{"formula": "monolayer α-In2Se3 (octahedral In down) on Os(0001)", "xc": "ML-r2SCAN+rVV10", "work per unit area to rigidly separate the interface [J/m²]": 2.54}
{"formula": "glassy Ge₃₄Sn₃₆Te₃₀", "xc": "ML-r2SCAN+rVV10", "remark": "a learned potential made the glass", "ρ [g/cm3]": 5.80}
{"formula": "Au3Zn8", "sg": "C2/m", "xc": "ML-r2SCAN", "G-modulus [GPa]": 30.9}
{"formula": "CrAuGeS₃(010) surface", "sg": "Cmcm", "case": "from the bulk band edges", "xc": "ML-r2SCAN+rVV10", "ionization potential [eV]": 5.15}